HfZrO$_{4}$ (10$\bar{2}$) (P2$_{1}$) [ferroelectric hafnia (210)] deposited on CaHI (001) (P4/nmm) was studied in ML-r2SCAN+rVV10 with HSE06 band edges, where its VBO (HfZrO$_{4}$ − CaHI) equals -0.56 eV.

Within ML-r2SCAN+rVV10 with HSE06 band edges, Pm-3m Sr3BiN(110) on P63/mmc MoTe2(0001) is found to have a VBO (Sr$_{3}$BiN − MoTe$_{2}$) of 1.02 eV.

SnSb$_{2}$Te$_{4}$ (0001) (R$\bar{3}$m) deposited on PdSe$_{2}$ (001) (Pbca) was studied in ML-r2SCAN+rVV10 with HSE06 band edges, where its VBO (SnSb$_{2}$Te$_{4}$ − PdSe$_{2}$) equals 0.21 eV.

Within ML-r2SCAN+rVV10 with HSE06 band edges, CaO (100) (Fm$\bar{3}$m) deposited on SmSF (001) (P4/nmm) (remark: 4f levels left out) is found to have a VBO (CaO − SmSF) of 1.08 eV.

Cu$_{2}$CdSiTe$_{4}$ (110) (I$\bar{4}$2m) deposited on Bi$_{2}$O$_{2}$Te (101) (I4/mmm) was studied in ML-r2SCAN+rVV10 with HSE06 band edges, where its VBO (Cu$_{2}$CdSiTe$_{4}$ − Bi$_{2}$O$_{2}$Te) equals 0.04 eV.

Within ML-r2SCAN+rVV10 with HSE06 band edges, HgCdO$_{2}$ (11$\bar{1}$) (C2/m) deposited on Zn$_{2}$SnO$_{4}$ (100) (Imma) [spinel (110)], coincidence cell 3 is found to have a VBO (HgCdO$_{2}$ − Zn$_{2}$SnO$_{4}$) of 0.31 eV.

Within ML-r2SCAN+rVV10 with HSE06 band edges, MgH$_{2}$ (110) (P4$_{2}$/mnm) deposited on MgGeN$_{2}$ (010) (Pna2$_{1}$) is found to have a VBO (MgH$_{2}$ − MgGeN$_{2}$) of -0.51 eV.

Within ML-r2SCAN+rVV10 with HSE06 band edges, Ba$_{3}$Nb$_{2}$O$_{8}$ (0001) (R$\bar{3}$m) deposited on CaMg$_{2}$N$_{2}$ (0001) (P$\bar{3}$m1), coincidence cell 2 is found to have a VBO (Ba$_{3}$Nb$_{2}$O$_{8}$ − CaMg$_{2}$N$_{2}$) of -3.97 eV.

BaTe$_{2}$ (101) (I4/mcm) deposited on ZnGa$_{2}$Se$_{4}$ (100) (I$\bar{4}$) was studied in ML-r2SCAN+rVV10 with HSE06 band edges, where its VBO (BaTe$_{2}$ − ZnGa$_{2}$Se$_{4}$) equals 1.21 eV.

Fm-3m BaTe(100) on Fm-3m ThO2(111) was studied in ML-r2SCAN+rVV10 with HSE06 band edges, where its VBO (BaTe − ThO$_{2}$) equals 2.50 eV.

Within ML-r2SCAN+rVV10 with HSE06 band edges, Si$_{3}$N$_{4}$ (10$\bar{1}$0) (P6$_{3}$/m) deposited on SrZrO$_{3}$ (100) (Pm$\bar{3}$m) is found to have a VBO (Si$_{3}$N$_{4}$ − SrZrO$_{3}$) of 0.84 eV.

NdRhO$_{3}$ (001) (Pnma) deposited on Si$_{3}$N$_{4}$ (10$\bar{1}$0) (P31c) was studied in ML-r2SCAN+rVV10 with HSE06 band edges (remark: 4f levels left out), where its VBO (NdRhO$_{3}$ − Si$_{3}$N$_{4}$) equals -0.33 eV.

KI (100) (Fm$\bar{3}$m) deposited on Ge (111) (Fd$\bar{3}$m), coincidence cell 3 was studied in ML-r2SCAN+rVV10 with HSE06 band edges, where its VBO (KI − Ge) equals -2.62 eV.

Ba$_{3}$TiS$_{5}$ (001) (I4/mcm) deposited on Rb$_{2}$S (111) (Fm$\bar{3}$m) was studied in ML-r2SCAN+rVV10 with HSE06 band edges, where its VBO (Ba$_{3}$TiS$_{5}$ − Rb$_{2}$S) equals 0.70 eV.

InSb (110) (F$\bar{4}$3m) deposited on SnS (100) (Pnma) was studied in ML-r2SCAN+rVV10 with HSE06 band edges, where its VBO (InSb − SnS) equals 0.24 eV.

Within ML-r2SCAN+rVV10 with HSE06 band edges, YF$_{3}$ (010) (Pnma) deposited on SrCaSn (100) (Pnma) is found to have a VBO (YF$_{3}$ − SrCaSn) of -7.25 eV.